ML-DFT-HSE06 gives In₂GeS in I4̄2d an electronic permittivity of 10.9.

ML-DFT-r2SCAN predicts that Fe₃Al₆TaPa₂Hf₂ in Pmm2 has an estimated band gap of 0.00 eV.

ML-DFT-r2SCAN gives Ga in Ti at 900 K a free energy of segregation to grain boundaries of -0.26 eV.

ML-DFT-r2SCAN predicts that a dilute Sn dopant in Ca in Fm3̄m has a heat of solution from its element of -1.48 eV.

ML-r²SCAN on a learned potential's paths gives vacancy-mediated Ca self-diffusion in Ca₃FeC₃N₃ in P1 (ion charge: 2, path: the easiest) a migration barrier of 1.06 eV.

ML-r²SCAN+rVV10 predicts that amorphous Si₀.₆₁Ge₀.₂₃Zr₀.₁₆O₂ (remark: a learned potential made the glass) has a density of 2.95 g/cm³.

ML-r²SCAN with HSE06 band edges predicts that a V₂C/AlP(110) Schottky junction (remark: this method failed a lab check) has an electron barrier of 0.62 eV.

ML-r²SCAN+rVV10 with HSE06 band edges gives the NaCl(100) [Fm3̄m]/Bi₂MoO₆(100) [Pca2₁] heterointerface a valence offset (film less substrate) of -0.56 eV.